Estimated by a model fitted to DFT

## Pnnm FeAs2(101) on F-43m InP(100)
ML-estimated r²SCAN+rVV10 results
work of separation W_sep: 2.1 J/m2